Estimates, from a fitted model

Table. ML-estimated bandgap [eV].
Cd<sub>0.98</sub>Cu<sub>0.02</sub>Te: 1.48
NbSr<sub>4</sub>GaO<sub>8</sub>: 3.94
LiAg<sub>3</sub>PSe<sub>4</sub>: 1.82
AlFeTeO<sub>6</sub>: 2.66
CsMg<sub>0.03</sub>W<sub>1.97</sub>O<sub>6</sub>: 2.72
Sr<sub>2</sub>Be<sub>3</sub>TeO<sub>4</sub>: 3.52
EuGa2IO4: 2.43
hexagonal K<sub>6</sub>MnSe<sub>2.4</sub>S<sub>1.6</sub> (P6<sub>3</sub>mc, No. 186): 2.45
Cu0.8Zn3.2FeO5: 2.17
FeI<sub>1.4</sub>Cl<sub>0.6</sub>: 4.19
trigonal SrMg<sub>2</sub>P<sub>2</sub> (P-3m1, No. 164): 2.09
Cs0.92Rb0.08Br: 6.95
Rb0.05Cs0.95K2Sb: 1.11
EuHoNaSe<sub>3</sub>: 2.10
C2/c NaBa2Fe2N3: 0.60
BeCoSiP3: 0.75